Learned estimates of DFT results for materials that may not exist:

crystal	space group	method	result
LuAlCoBiO6	#1	ML-r2SCAN, quasi-harmonic to first order	r²SCAN orientation-averaged coefficient of linear thermal expansion at 300 K 7.8 ×10⁻⁶ K⁻¹
Nd3AsS6	#1	ML-r2SCAN+rVV10	average linear thermal expansion coefficient at 300 K 9.8 ×10⁻⁶ K⁻¹